Estimated by a model fitted to DFT

I-42d SiO2(110) on C2/c LiTa3O8(110) by ML-r2SCAN+rVV10 → work of separation 1.36 J/m²
Er(0001) (P6₃/mmc) deposited on InI(001) (Cmcm) by ML-r2SCAN+rVV10 (remark: this method failed a lab check: work of separation) → work of separation 1.7 J/m²
tugarinovite-structured MoO₂(1̄01) with a Ca(001) overlayer by ML-r2SCAN+rVV10 (remark: this method has passed no lab check, and failed one on pairs that react) → work of separation 2.53 J/m²
Au(110) (Fm3̄m) deposited on La₂O₂Se(0001) (P3̄m1) by ML-r2SCAN+rVV10 (remark: this method failed a lab check: work of separation) → work of separation 0.89 J/m²
Fm-3m Au(110) on I222 Ag2BaSnSe4(001) by ML-r2SCAN+rVV10 (remark: this method failed a lab check: work of separation) → work of separation 1.01 J/m²
La₂Si₂O₇(001) (P2₁/c) deposited on YVO₄(110) (I4₁/amd) by ML-r2SCAN+rVV10 → work of separation 0.99 J/m²
SrMoO₄(101) (I4₁/a) deposited on LiBr(100) (Fm3̄m) by ML-r2SCAN+rVV10 → work of separation 0.42 J/m²
Fd-3m LaMg2(110) on Fm-3m Th(111) by ML-r2SCAN+rVV10 → work of separation 1.78 J/m²
Hf₂Si(211) (I4/mcm) deposited on Au(100) (Fm3̄m) by ML-r2SCAN+rVV10 → work of separation 3.58 J/m²
P42/m PdS(001) on Fm-3m SrSe(100) by ML-r2SCAN+rVV10 → work of separation 0.86 J/m²
Sc₂O₂S(0001) (P6₃/mmc) deposited on CaSnO₃(0001) (R3̄) by ML-r2SCAN+rVV10 → work of separation 0.49 J/m²
HfIr₃(111) (Pm3̄m) deposited on HfSe₂(0001) (P3̄m1) by ML-r2SCAN+rVV10 (remark: this method failed a lab check: work of separation) → work of separation 1.38 J/m²